{"formula": "CaCu2S2", "sg": "P-3m1", "case": "Zr on Cu's site", "xc": "ML-r2SCAN with HSE06 band edges", "remark": "further charges may be stable", "(0/+) thermodynamic transition level above the valence band edge [eV]": 1.79}